# Learned estimates of DFT results for real and hypothetical materials (not calculations)

When tetragonal FeGeSe2 (space group No. 122) is calculated with ML-DFT-r2SCAN, the zero-point energy (ZPE) is 27.3 meV/atom.
When Sc5Bi4 (space group I4/mmm) is calculated with ML-DFT-r2SCAN, the mass density is 7.36 g/cm3.
We ran ML-r2SCAN+rVV10 on rhombohedral GdLiTe2 (space group No. 166) (at T = 300 K) and found that its coherence contribution to lattice thermal conductivity in percent is 7.0.
When Zn2VWO6 (space group P21) (at 300 K) is calculated with ML-r2SCAN+U, the phonon frequency below which 50% of the heat is carried is 54.6 cm⁻¹.
We ran ML-DFT-r2SCAN on hexagonal GaLaNiSc (space group No. 191) and found that its absorptive part of the interband relative permittivity at 1.25 eV is 26.7.
We ran ML-r2SCAN shifted to the HSE06 gap on orthorhombic Fr2O3Pd (space group No. 63) and found that its predicted absorption onset energy minus bandgap is 0.103 eV.
We ran ML-DFT-r2SCAN on monoclinic Cd9GaMn5Pt15 (space group No. 12) and found that its reflectivity (633 nm) is 59.2 %.
We ran ML-r2SCAN + SOC on Bi2ZnS4 (space group Pnma) and found that its spin-splitting parameter α of the conduction band is 0.0000 eV Å.
We ran ML-DFT-r2SCAN on monoclinic Cd6O19Ti5Y2 (space group No. 5) and found that its total integrated IR intensity is 38799 km/mol.
When rhombohedral B4CaP4Se (space group No. 160) is calculated with ML-DFT-r2SCAN, the phonon band center is 434 cm⁻¹.
We ran ML-DFT-r2SCAN on cubic AlMn2 (space group No. 227) and found that its transport spin polarisation is 6 %.
We ran ML-r2SCAN+U on orthorhombic CrInMnO4 (space group No. 74) and found that its logarithmic derivative of the magnetic moment with respect to volume is 0.14.
We ran ML-DFT-r2SCAN on cubic CLuRh3 (space group No. 221) and found that its phonon band center is 203 cm⁻¹.
We ran ML-DFT-r2SCAN on cubic PuZn2 (space group No. 227) and found that its reflectivity (633 nm) is 65.8 %.
We ran ML-r2SCAN+rVV10 on amorphous Sb66Co20Si11Zn3 oxide (remark: a learned potential made the glass) and found that its average bond distance is 1.946 Å.
When tetragonal Fe2In3O9V (space group No. 124) is calculated with ML-r2SCAN+U, the predicted smallest valence-to-conduction band separation at the same k-point is 1.21 eV.
We ran ML-DFT-r2SCAN on rhombohedral CoInO6Sr3 (space group No. 160) (at T = 300 K) and found that its phonon frequency below which 90% of the heat is carried is 196 cm⁻¹.
When rhombohedral Co4CuS8V (space group No. 160) is calculated with ML-DFT-r2SCAN, the Debye temperature from the mean lattice vibrational frequency is 526 K.
We ran ML-r2SCAN+U on monoclinic K2Mn3S4 (space group No. 7) and found that its single-crystal elastic constant C13 is 19 GPa.
When La4GaSn2Mo2Ru4 (space group C2/m) is calculated with ML-DFT-r2SCAN, the logarithmic derivative of the magnetic moment with respect to volume is 4.49.
When tetragonal In3La4Mg (space group No. 123) is calculated with ML-DFT-r2SCAN, the single-crystal elastic constant C44 is 40.1 GPa.
We ran ML-DFT-r2SCAN on triclinic CuO12Tb2Ti4 (space group No. 2) (at T = 300 K) and found that its median heat-carrier MFP is 31.3 nm.
We ran ML-DFT-r2SCAN on orthorhombic CuY3Zn2 (space group No. 65) and found that its imaginary part of the dielectric function at 633 nm is 13.8.
When orthorhombic CaMgO6Th2 (space group No. 26) is calculated with ML-DFT-r2SCAN, the cohesive energy is 6.86 eV atom⁻¹.
We ran ML-DFT-r2SCAN on tetragonal AlTaTi2 (space group No. 123) and found that its mean sound speed is 3.21 km s⁻¹.
When hexagonal Sn2Ta6Zn (space group No. 189) is calculated with ML-DFT-r2SCAN, the single-crystal elastic constant C12 is 144 GPa.
When trigonal O8ScV2Y (space group No. 164) is calculated with ML-r2SCAN shifted to the HSE06 gap + SOC, the Abbe number is 24.0.
We ran ML-DFT-r2SCAN on rhombohedral sodium yttrium sulfide (space group No. 166) and found that its zero-point energy (ZPE) is 34.6 meV/atom.
When I4/mmm Dy2O2Te(103) on P21/c La2Si2O7(011) is calculated with ML-r2SCAN+rVV10, the shortest film–substrate distance is 2.27 Å.
When orthorhombic InMg6Zn6 (space group No. 71) is calculated with ML-DFT-r2SCAN, the figure of merit ρλ along the optimal transport axis is 10.8 ×10⁻¹⁶ Ω m².
We ran ML-r2SCAN+rVV10 on Ni2MgTe3 (space group P-3m1) and found that its absorptive part of the interband relative permittivity at 0.5 eV is 32.0.
When Ba13Mn8O30 (space group P-1) is calculated with ML-r2SCAN+U shifted to the HSE06 gap, the Δn at 589 nm is 0.144.